At the ML-DFT-r2SCAN level, chalcopyrite BeGeP₂ shows a phonon band center of 339 cm⁻¹. According to ML-DFT-r2SCAN, LaCo(CN)6 (P63/mmc) has a phonon band center of 577 cm⁻¹. According to ML-r2SCAN+rVV10, Lu2ZrV4O11 (Pn-3m) has a phonon band center of 353 cm⁻¹. According to ML-DFT-r2SCAN, UO(P2O7) (C2/m) has a phonon band center of 493 cm⁻¹. At the ML-DFT-r2SCAN level, Si3Sb4 (P-43m) shows a phonon band center of 189 cm⁻¹. At the ML-DFT-r2SCAN level, Fe₈Co₂Si (R3̄m) shows a phonon band center of 234 cm⁻¹. According to ML-DFT-r2SCAN, RbCO₂P₄ (C2/c) has a phonon band center of 409 cm⁻¹. At the ML-DFT-r2SCAN level, Li₂CdGeS₄ (Pmn2₁) shows a phonon band center of 243 cm⁻¹. At the ML-DFT-r2SCAN level, B₂O₃ (P31c) shows a phonon band center of 731 cm⁻¹. According to ML-r2SCAN+U+rVV10, CsVF₃ (P6₃/mmc) has a phonon band center of 225 cm⁻¹. According to ML-DFT-r2SCAN, orthorhombic SmF₃ has a phonon band center of 259 cm⁻¹. At the ML-DFT-r2SCAN level, NaNH₂SO₃ (Pbca) shows a phonon band center of 792 cm⁻¹. At the ML-DFT-r2SCAN level, ordered Cs₀.₅K₀.₅H₃F₄ (R3̄c) shows a phonon band center of 699 cm⁻¹. At the ML-DFT-r2SCAN level, V8Ge2Ru11Au (Cm) shows a phonon band center of 192 cm⁻¹. According to ML-DFT-r2SCAN, Ni₈Al₂P (Immm) has a phonon band center of 234 cm⁻¹. At the ML-r2SCAN+U level, Co₃Al₇O₁₃I (R3c) shows a phonon band center of 439 cm⁻¹. At the ML-r2SCAN+U level, Y₂V₂O₇ (P1̄) shows a phonon band center of 361 cm⁻¹. According to ML-r2SCAN+rVV10, CsTeAs (P2₁/m) has a phonon band center of 92 cm⁻¹. At the ML-r2SCAN+rVV10 level, In3Sb6MoSe7 (Cm) shows a phonon band center of 121 cm⁻¹. According to ML-DFT-r2SCAN, CaTeO₄ (P2/c) has a phonon band center of 380 cm⁻¹. According to ML-DFT-r2SCAN, Cu2FeGeTe4 (I-42m) has a phonon band center of 132 cm⁻¹. According to ML-r2SCAN+rVV10, Sr3BAsS7 (Pnma) has a phonon band center of 232 cm⁻¹. According to ML-DFT-r2SCAN, LiHg₂O₂Br (P6₂22) has a phonon band center of 232 cm⁻¹. At the ML-r2SCAN+rVV10 level, Na2SiSe3 (P-1) shows a phonon band center of 169 cm⁻¹. At the ML-DFT-r2SCAN level, Li₂Cr₂O₇ (C2/m) shows a phonon band center of 412 cm⁻¹. At the ML-DFT-r2SCAN level, AgCaAsO₄ (Pnma) shows a phonon band center of 336 cm⁻¹. At the ML-DFT-r2SCAN level, SrHCl (P4/nmm) shows a phonon band center of 385 cm⁻¹. According to ML-DFT-r2SCAN, Sm₂CO₅ (Pnma) has a phonon band center of 459 cm⁻¹. At the ML-r2SCAN+rVV10 level, Cu₂HgMnTe₄ (I4̄2m) shows a phonon band center of 113 cm⁻¹. According to ML-DFT-r2SCAN, Li₂CuAs₂O₇ (C2/c) has a phonon band center of 410 cm⁻¹. At the ML-r2SCAN+rVV10 level, KTl₅In₆Se₁₂ (P4/nbm) shows a phonon band center of 103 cm⁻¹. At the ML-DFT-r2SCAN level, Cu3Al8SnS16 (R3m) shows a phonon band center of 252 cm⁻¹.